| compound | symmetry | theory | phonon band centre [cm-1] |
|---|---|---|---|
| zinc nickel chromium sulfide ZnNiCrS4 | Imma | ML-r²SCAN | 236 |
| Cd3 O2 Se1 | Fdd2 | ML-r²SCAN+rVV10 | 206 |